Output of a DFT surrogate for possibly hypothetical materials (not simulated directly).

ML-r2SCAN predicts that MgMn2Ni9 (P4/mmm) has an absorptive part of the interband relative permittivity at 1 eV of 36.3.